ML estimates for known or invented materials

With ML-r2SCAN, we obtain for dilute-limit Sn incorporation in chromium (Im-3m, no. 229) a heat of solution with respect to the pure elemental solute of 1.1 eV.